Pb2SrO3 (No. 62), (010) surface plane
functional: ML-r2SCAN+rVV10
E_vac − E_VBM: 4.8 eV